Note: every value here is a machine-learned estimate of the named method's result; none was calculated or measured. Some random noise has been added.

According to ML-estimated r2SCAN, the minimum segregation energy (interface minus semiconductor interior, at the most favourable site) for N at an interstitial site at the interface of SiGe(001) with an overlayer of Na (remark: an idealized interface) equals about -1.61 eV.
Turning to the NiSi2 (fluorite type)/Si(110) heterointerface hosting the F interstitial (remark: an idealized interface), the ML-estimated r2SCAN segregation energy per atom (most stable interface position minus a position inside the semiconductor) amounts to -0.61 eV.
The interfacial dopant segregation energy obtained with ML-estimated r2SCAN for an interface between Zr2Cu and Si(001) containing one Bi atom in place of a host Si atom (remark: an idealized interface) is -1.8 eV.
[ML-estimated r2SCAN] The interface segregation energy (lowest-energy interface site minus semiconductor bulk site) for substitutional N at the junction of LaSe and Si(111) (remark: an idealized interface) is -2.3 eV.
Method: ML-estimated r2SCAN; property: dopant segregation energy (positive if the dopant prefers the semiconductor interior to every interface site); structure: Sn substituting for Si at an interface site in the Ti3Cu4/Si(110) stack (remark: an idealized interface); value: about -0.8 eV.
When the Ir/Si(111) heterointerface hosting substitutional Mg (remark: an idealized interface) is treated with ML-estimated r2SCAN, the interfacial segregation energy is -2.7 eV.
Based on ML-estimated r2SCAN, the interface segregation energy (referenced to the dopant inside the semiconductor, negative if the best interface site attracts it) for Mg substituting for Ge placed at the Sb-on-Ge(001) interface (remark: an idealized interface) is estimated at -1.7 eV.
For reference, the ML-estimated r2SCAN dopant segregation energy (positive if the dopant prefers the semiconductor interior to every interface site) for an interface between TiRh3 (relaxed from COD 1537861) and Si(001) containing the Mn interstitial (remark: an idealized interface) is -1.2 eV.
Applied to substitutional In on the Si site at the boundary between Si(001) and a film of PdGe (remark: an idealized interface), ML-estimated r2SCAN gives the segregation energy per dopant atom as -1.5 eV.
